Properties predicted by machine learning.

Compound, Theory, Remark, "Φ_m,eff [eV]"
largely disordered Ni3Hf electrode on a-ZrO2, ML-DFT-r2SCAN, a learned potential made the glass; this method failed a lab check, 3.82
Hf3Y electrode on a-Al2O3, ML-DFT-r2SCAN, a learned potential made the glass; this method failed a lab check, 3.48